A fitted model's guesses for possibly hypothetical materials (not first-principles results).

formula; space group; case; theory; remark; result
Ag2RhInO4; P-3m1; H_i; ML-HSE06; further charges may be stable; E(+/0) - E_VBM 1.58 eV
ordered Mg0.8Zn0.2Te; I-4; -; ML-r²SCAN+rVV10; -; estimated E_gap 2.78 eV
Si0.1875Ge0.6875Sn0.125/Si0.90625Sn0.09375 on Si0.75Ge0.25(001); -; -; ML-HSE06 with spin–orbit coupling; this method failed a lab check; valence-band edge of Si0.1875Ge0.6875Sn0.125 above that of Si0.90625Sn0.09375 0.75 eV
Sc; P6_3/mmc; dilute Ru dopant; ML-r2SCAN; -; ΔH_sol (elemental solute reference) -0.34 eV
TaPt2 on diamond(110); -; -; ML-r2SCAN; -; areal energy density of the interface 4.45 J/m²
Fr3RbH4I12; C2/m; -; ML-r²SCAN and r²SCAN+rVV10; -; high-frequency dielectric constant 4.21
Fe; P6_3/mmc; dilute Ge dopant; ML-r2SCAN; -; ΔH_sol (elemental solute reference) -0.34 eV
ScCo/InAlAs2(001) Schottky contact; -; -; ML-r²SCAN with HSE06 band edges; this method failed a lab check; n-type Schottky barrier height 0.29 eV
NaTaxSb1−xO3 (x = 0.25)/SrHfxSn1−xO3 (x = 0.25) interface, strained to La0.5Bi0.5ScO3 (001); -; -; an ML model of a dielectric-dependent hybrid with spin–orbit coupling; this method failed a lab check; conduction-band edge of SrHf0.25Sn0.75O3 above that of NaTa0.25Sb0.75O3 1.65 eV
BiZrTaO6; P-31c; -; ML-r2SCAN; -; E_form -2.78 eV atom⁻¹
K2FeCl4; P2_1; -; ML-r²SCAN+U+rVV10 and PBEsol+U; -; high-frequency dielectric constant 2.78
KTaS5; P2_1/c; -; ML-r²SCANh; -; high-frequency dielectric constant 4.99